Ca2BiAs2 in P4/mbm / ML-r2SCAN+rVV10 / predicted E<sub>g</sub>: 0.00 eV
CuFe<sub>5</sub>(SbO<sub>4</sub>)<sub>6</sub> in R3, No. 146 / ML-r2SCAN+U / predicted E<sub>g</sub>: 0.84 eV
KNp<sub>2</sub>Se<sub>6</sub> in Immm, No. 71 / ML-r2SCAN+rVV10 / predicted E<sub>g</sub>: 0.00 eV
La<sub>2</sub>Ru<sub>4</sub>CuAs<sub>3</sub> in P-4m2, No. 115 / ML-DFT (r2SCAN) / predicted E<sub>g</sub>: 0.00 eV
Re<sub>2</sub>Si<sub>4</sub>Sn<sub>2</sub>Mo in I4/mmm, No. 139 / ML-DFT-PBEsol / predicted E<sub>g</sub>: 0.00 eV
La<sub>16</sub>Bi<sub>15</sub>InO<sub>48</sub> in R3, No. 146 / ML-DFT (r2SCAN) / predicted E<sub>g</sub>: 3.20 eV
La<sub>5</sub>Al<sub>10</sub>Te<sub>6</sub>O<sub>4</sub> in R3m, No. 160 / ML-r2SCAN+rVV10 / predicted E<sub>g</sub>: 0.00 eV
C19H19FeN in P21 / ML-r2SCAN+rVV10 / predicted E<sub>g</sub>: 2.92 eV
Ti<sub>6</sub>N<sub>7</sub> in P-3m1, No. 164 / ML-DFT (r2SCAN) / predicted E<sub>g</sub>: 0.00 eV
Mn<sub>4</sub>Fe<sub>8</sub>AlB<sub>4</sub> in P-4m2, No. 115 / ML-DFT (r2SCAN) / predicted E<sub>g</sub>: 0.00 eV
K2Ga2Sb2O7 in P-3m1 / ML-DFT (r2SCAN) / predicted E<sub>g</sub>: 3.81 eV
YTe<sub>3</sub> in Cmcm, No. 63 / ML-r2SCAN+D4 / predicted E<sub>g</sub>: 0.00 eV